Machine-learned estimates follow: all values approximate what the named method would give, and none is a calculation or measurement. Some random noise has been added.

The surrogate r2SCAN+rVV10 film-substrate work of separation (including relaxation, with the impurity remaining on the surface where it is more stable) for W (110) on ZrC (110) with O at a dose of 8.0e14 cm^-2 trapped beneath the film (remark: this method has passed no lab check, and failed one on pairs that react) is 2.6 J m-2.
Estimated work of separation after relaxation for the Ca (111)/ScB₂ (10-11) stack with 8.8 atoms of N per square nanometre between the layers (remark: not checked against measurements) (surrogate r2SCAN): 2.87 J m-2.
The table lists the surrogate r2SCAN+rVV10 separation energy per unit area (after relaxation, impurity kept on the side that minimizes the energy) for a film of Sn (100) on W-ended WC (0001) with a sheet density of 8.0e14 F atoms per cm² at the interface (remark: this method has passed no lab check, and failed one on pairs that react) as 1.27 J m-2.
The surrogate r2SCAN prediction for the work of separation of a layer of Cr (110) on a substrate of VC (001) with 5.2 C atoms per square nanometre sandwiched between them (remark: not checked against measurements) is 2.64 J m-2.
